Output of a DFT surrogate.

- Al3Zr gate electrode on ZrO2: ML-r2SCAN meta-GGA (remark: a learned potential made the glass; this method failed a lab check) EWF 3.69 eV
- PbGeSe2 (space group Pmc2_1): ML-r2SCAN+rVV10 (remark: without LO-TO splitting) highest phonon wavenumber at q = 0 (without LO–TO splitting) 217 cm-1
- Au(001) on top of Nb2C(0001) (anti-CdI2 structure): ML-r2SCAN+rVV10 (remark: this method failed a lab check) work of separation W_sep 4.20 J/m^2
- Na contact to H-terminated diamond(110): ML-r2SCAN with HSE06 band edges (remark: this method failed a lab check) n-type Schottky barrier height 4.23 eV
- Ca3P2H4 (space group R-3m): ML-r2SCAN+rVV10 enthalpy of formation -0.83 eV atom⁻¹
- junction between Al0.6875Ga0.3125As0.5Sb0.5 and Al0.0625Ga0.9375As0.625Sb0.375 (substrate: InP(001)): ML-HSE06 + spin-orbit coupling (remark: this method failed a lab check) valence band offset of Al0.6875Ga0.3125As0.5Sb0.5 with respect to Al0.0625Ga0.9375As0.625Sb0.375 -0.26 eV
- (012)-oriented Pt9Co4Ga4Zr surface (space group P1): ML-RPBE H adsorption energy (RPBE) -0.43 eV
- Ni3ZrO5 (space group P3), (10-11) surface: ML-r2SCAN+U ionisation energy 5.55 eV
- a-Bi0.75Sr0.25OxNy (N/(N+O) = 0.68): ML-r2SCAN+rVV10 (remark: a learned potential made the glass) E_form -0.68 eV atom⁻¹
- monolayer BiOI on Ir(111): ML-r2SCAN+rVV10 unrelaxed work of adhesion 0.59 J/m^2
- junction between ZnSeTe (12.5% Te) and Zn0.25Cd0.125Mg0.625Se (substrate: Ge(110)): ML-HSE06 + spin-orbit coupling (remark: this method failed a lab check) valence band offset of ZnSe0.875Te0.125 with respect to Zn0.25Cd0.125Mg0.625Se 0.65 eV
- Hg3Cs2Te4 (space group Ibam): ML-HSE06 hybrid DFT estimated VBM–CBM gap 1.85 eV